Surrogate-model predictions

According to estimated HSE06, one H atom in an interstitial position and Ca on the Si sublattice on neighbouring sites in 4H-SiC has an energy released by the reaction Ca_Si(-2) + H_i(+1) → Ca_Si–H_i(-1) of 2.6 eV.
At the estimated r2SCAN level, interstitial W atoms with charge +3 in InGaZnO4 [P2/m] (ordered crystalline) shows an activation energy for migration of 1.19 eV.
At the surrogate HSE06 level, antimony migration by the interstitial mechanism in Al2O3 [R-3c] (corundum, charge +3) shows a migration enthalpy of 2.91 eV.
According to ML-estimated r2SCAN, the interstitial C atom in charge state 0 in ZrO2 [P42/nmc] (tetragonal) has a migration energy of 1.85 eV.